Estimates for ideal, clean interfaces

compound, method, work of separation (WoS) [J/m2]
trigonal Co₂AlSi₂ (0001)/hexagonal Nd (0001) interface, ML-r²SCAN+rVV10, 3.8
F-43m SiC(110) on Pnnm CaCl2(010), ML-r²SCAN+rVV10, 1.15